Estimates for ideal, clean interfaces

We ran surrogate r2SCAN+rVV10 on Ti₆Ge₅(010) on top of Pr₂O₂S(011̄1) (remark: this method failed a lab check: work of separation) and found that its work of separation is 1.07 J/m².

When P4/nmm ZrSiS(001) on R-3m Y2C(10-14) is calculated with surrogate r2SCAN+rVV10, the work of separation is 1.74 J/m².

We ran surrogate r2SCAN+rVV10 on WB₂(0001) on top of Co₂MnGa(111) and found that its work of separation is 5.36 J/m².

We ran surrogate r2SCAN+rVV10 on Na(110) on top of CoGa₃(111) and found that its work of separation is 1.24 J/m².

When Mo(110) on top of rhombohedral BaTiO₃(112̄0) is calculated with surrogate r2SCAN+rVV10 (remark: this method failed a lab check: work of separation), the work of separation is 1.77 J/m².

When HfSi(210) on top of CaSb₂O₆(101̄2) is calculated with surrogate r2SCAN+rVV10 (remark: this method failed a lab check: work of separation), the work of separation is 2.6 J/m².

When LaZn₅(101̄0) on top of Y₃Ge₅(010) is calculated with surrogate r2SCAN+rVV10, the work of separation is 1.96 J/m².

We ran surrogate r2SCAN+rVV10 on Ru(0001) on top of MgAg(111) and found that its work of separation is 2.95 J/m².

When Fm-3m Au(111) on P4/mmm TaRu(110) is calculated with surrogate r2SCAN+rVV10, the work of separation is 3.47 J/m².

When Hf₂Te(001) on top of cubic BN(100) is calculated with surrogate r2SCAN+rVV10 (remark: this method failed a lab check: work of separation), the work of separation is 2.13 J/m².

We ran surrogate r2SCAN+rVV10 on P42/nmc ZrO2(001) on I41/a AgTcO4(001) and found that its work of separation is 1.69 J/m².

When Ag(110) on top of PrB₆(111) is calculated with surrogate r2SCAN+rVV10, the work of separation is 1.37 J/m².

When Fm-3m Ca(110) on R-3c Zr3O(10-11) is calculated with surrogate r2SCAN+rVV10, the work of separation is 1.87 J/m².

We ran surrogate r2SCAN+rVV10 on SmRh(111) on top of YTaO₄(001) (remark: this method failed a lab check: work of separation) and found that its work of separation is 1.65 J/m².

We ran surrogate r2SCAN+rVV10 on the interface between W(110) and MoO₂(100) (remark: this method has passed no lab check, and failed one on pairs that react) and found that its work of separation is 2.8 J/m².

We ran surrogate r2SCAN+rVV10 on Fm-3m LiF(100) on R-3m NaInS2(10-14) and found that its work of separation is 0.32 J/m².

When TaO₂(100) on top of Ba₃SnO(111) is calculated with surrogate r2SCAN+rVV10, the work of separation is 1.32 J/m².

We ran surrogate r2SCAN+rVV10 on the interface between Ba(110) and LaScO₃(010) (remark: this method failed a lab check: a work of adhesion's change between two substrates) and found that its work of separation is 1.27 J/m².

We ran surrogate r2SCAN+rVV10 on Au(100) on top of Hf₃AlN(021) and found that its work of separation is 4.1 J/m².

When P-3m1 PtTe2(0001) on I4122 CdAs2(100) is calculated with surrogate r2SCAN+rVV10 (remark: this method failed a lab check: work of separation), the work of separation is 0.5 J/m².

We ran surrogate r2SCAN+rVV10 on Pm-3m LaSn3(100) on Cmcm CrB(111) and found that its work of separation is 2.37 J/m².

We ran surrogate r2SCAN+rVV10 on the interface between Ce(001) and InTaO₄(1̄11) (remark: this method failed a lab check: a work of adhesion's change between two substrates) and found that its work of separation is 2.87 J/m².

When Pt(111) on top of TiAl₃(101) is calculated with surrogate r2SCAN+rVV10, the work of separation is 5.07 J/m².

When TiNiSn(110) on top of K₃AuO(110) is calculated with surrogate r2SCAN+rVV10, the work of separation is 1.48 J/m².